NaCaMnH6 (F-43m)
functional: ML-r2SCAN+rVV10
conduction-band effective mass: 3.7 m0

interface of InSb0.125As0.875 with Al0.875Ga0.125As0.1875Sb0.8125 on AlAs(001)
functional: ML-HSE06 + spin-orbit coupling
remark: this method failed a lab check
valence band offset ΔEv (positive if lower in Al0.875Ga0.125As0.1875Sb0.8125): -0.06 eV

VO2F2(10-1) surface (P2/c)
functional: ML-r2SCAN+rVV10
specific surface energy: 0.19 J m⁻²

Pt3Pd electrode on a-HfO2, with 4.5 O/nm² at the interface
functional: ML-DFT-r2SCAN
remark: a learned potential made the glass; this method failed a lab check
effective work function: 6.02 eV